# Approximate values from a learned model for possibly hypothetical materials

We ran ML-hybrid DFT (HSE06) on non-crystalline germanium-silicon-antimony-selenium (19 at.% Ge, 19 at.% Si, 27 at.% Sb and 35 at.% Se) (remark: a learned potential made the glass) and found that its estimated energy gap excluding band tails is 1.59 eV. When amorphous Si53Al34La13 oxynitride with 5% N is calculated with ML-DFT (r2SCAN) (remark: a learned potential made the glass), the estimated electronic band gap taking tail states into account is 3.83 eV. When amorphous Al54Si34La12 oxynitride with 24% N is calculated with ML-hybrid DFT (HSE06) (remark: a learned potential made the glass), the estimated electronic band gap taking tail states into account is 4.37 eV. We ran ML-hybrid DFT (HSE06) on non-crystalline Si12.6Al12.6Ta10.8O50.7N13.5 (remark: a learned potential made the glass) and found that its estimated electronic band gap taking tail states into account is 3.79 eV. When non-crystalline Al-Y-Si-Ti-O (cation ratio Al:Y:Si:Ti = 52:20:18:10) is calculated with ML-DFT (r2SCAN) (remark: a learned potential made the glass), the estimated electronic band gap taking tail states into account is 3.43 eV. When amorphous Ge32Se32Te36 is calculated with ML-r2SCAN+D3 (remark: a learned potential made the glass), the estimated energy gap excluding band tails is 1.14 eV. When non-crystalline lanthanum-silicon (44 at.% La and 56 at.% Si) is calculated with ML-hybrid DFT (HSE06) (remark: a learned potential made the glass), the estimated energy gap excluding band tails is 2.65 eV. We ran ML-hybrid DFT (HSE06) on non-crystalline germanium-silicon-antimony-tellurium-selenium (31 at.% Ge, 14 at.% Si, 5 at.% Sb, 26 at.% Te and 24 at.% Se) (remark: a learned potential made the glass) and found that its estimated energy gap excluding band tails is 1.60 eV. We ran ML-r2SCAN+D3 on amorphous Sb44Se56 (remark: a learned potential made the glass) and found that its estimated energy gap excluding band tails is 1.36 eV. We ran ML-hybrid DFT (HSE06) on amorphous Si42Ta32Sr26 oxynitride with 23% N (remark: a learned potential made the glass) and found that its estimated electronic band gap taking tail states into account is 3.84 eV. We ran ML-r2SCAN+D3 on non-crystalline antimony-tellurium-selenium (16 at.% Sb, 65 at.% Te and 19 at.% Se) (remark: a learned potential made the glass) and found that its estimated energy gap excluding band tails is 0.89 eV. When non-crystalline Si24.7Al9.7Y1.4O60.3N3.9 is calculated with ML-hybrid DFT (HSE06) (remark: a learned potential made the glass), the estimated electronic band gap taking tail states into account is 5.25 eV.